ML estimates for materials that may not exist (not first-principles results)

Task: estimate the ML-r²SCAN result for Hf₄C₂BiTe (P-6m2).
Answer: bare plasma frequency ωpl 4.28 eV

Q: What does ML-r²SCAN give for V₂GaGe₂ (Cmce)?
A: The bare plasma frequency ωpl is 2.28 eV.

Q: What does ML-r²SCAN give for La₂Dy₃Cu₆Si₆Pd₄ (Pm)?
A: The bare plasma frequency ωpl is 3.17 eV.

Task: estimate the ML-r²SCAN+rVV10, from the Fermi surface result for LiZr₂O₄ (P4/mmm).
Answer: mean intraband plasma frequency 3.42 eV

Task: estimate the ML-r²SCAN result for IrRh₃Ga₂ (Cmmm).
Answer: bare plasma frequency ωpl 3.98 eV

Q: What does ML-r²SCAN give for Ba9Mg7Zn14B6 (I41/amd)?
A: The bare plasma frequency ωpl is 1.81 eV.

Task: estimate the ML-r²SCAN result for Mg₅Co₄Zn (C2/c).
Answer: bare plasma frequency ωpl 3.14 eV

Q: What does ML-r²SCAN give for Sr3AuZn3 (C2/m)?
A: The bare plasma frequency ωpl is 3.03 eV.

Task: estimate the ML-r²SCAN result for TiZrInC (R3m).
Answer: bare plasma frequency ωpl 3.61 eV

Q: What does ML-r²SCAN give for Fe₄CoIr (C2/m)?
A: The bare plasma frequency ωpl is 5.49 eV.

Task: estimate the ML-r²SCAN result for Mg₂Al (Cmcm).
Answer: bare plasma frequency ωpl 7.86 eV

Q: What does ML-r²SCAN give for Rh₅SiIn₄ (P4/mmm)?
A: The bare plasma frequency ωpl is 4.53 eV.

Q: What does ML-r²SCAN give for PrRe2SiC (Cmcm)?
A: The bare plasma frequency ωpl is 3.16 eV.

Task: estimate the ML-r²SCAN result for SrPd₁₁Si (C2/m).
Answer: bare plasma frequency ωpl 3.26 eV

Q: What does ML-r²SCAN, from the Fermi surface give for Ca₃PdSi₃ (C2)?
A: The mean intraband plasma frequency is 2.55 eV.

Task: estimate the ML-r²SCAN result for Ta2GaPd3 (P-4m2).
Answer: bare plasma frequency ωpl 4.57 eV